Calculated results with some random noise added

According to approximate HSE06, Lu_{Hf}–In_{Hf} in monoclinic hafnium oxide (P2_1/c) (remark: the host may rearrange around In_Hf–Lu_Hf(0)) has a complex binding energy (neutral defects, energy released on pairing) of 1.44 eV. According to approximate HSE06, Sc_{Si}–Cl_{C} in 4H-silicon carbide has a complex binding energy (n-type limit, EF = Ec, energy released on pairing) of 0.73 eV. According to approximate HSE06, V_{Ga}–B_{Ga} in alpha-gallium nitride (remark: B_Ga–v_Ga can rearrange into a lower defect) has a complex binding energy ((B_{Ga}–V_{Ga}) (q = +1) formed from B_{Ga} (q = 0) + V_{Ga} (q = +1), energy released on pairing) of 0.33 eV. According to approximate HSE06, Sc_{Al}–Li_{Al} in wurtzite aluminum nitride (P6_3mc) has a complex binding energy ((Li_{Al}–Sc_{Al}) (q = +1) formed from Li_{Al} (q = +1) + Sc_{Al} (q = 0), energy released on pairing) of -0.2 eV. At the approximate HSE06 level, H_{i}–Ga_{Hf} in monoclinic ordered Hf0.5Zr0.5O2 (Pc) (an ordered alloy) shows a complex binding energy ((Ga_{Hf}–H_{i}) (q = 0) formed from Ga_{Hf} (q = -1) + H_{i} (q = +1), energy released on pairing) of 0.34 eV. According to approximate HSE06, H_{i}–Zr_{Ga} in β-gallium oxide (C2/m) has a complex binding energy ((Zr_{Ga}–H_{i}) (q = 0) formed from Zr_{Ga} (q = +1) + H_{i} (q = +1) + 2 e⁻, energy released on pairing) of 0.47 eV. According to approximate HSE06, Ga on Zr's site next to Y on Zr's site in monoclinic ZrO2 (P21/c) has a complex binding energy ((Ga_{Zr}–Y_{Zr}) (q = -2) formed from Ga_{Zr} (q = -1) + Y_{Zr} (q = -1), energy released on pairing) of -0.13 eV. At the approximate HSE06 level, F on O's site next to Zr on Al's site in α-Al2O3 (R-3c) (remark: some electrons of F_O–Zr_Al(-3) may be the host's own) shows a complex binding energy (n-type limit, EF = Ec, energy released on pairing) of 2.88 eV. According to approximate HSE06, Ga on As's site next to Mg on Ga's site in zinc-blende GaAs (F-43m) has a complex binding energy ((Ga_{As}–Mg_{Ga}) (q = 0) formed from Ga_{As} (q = +1) + Mg_{Ga} (q = -1), energy released on pairing) of 0.78 eV.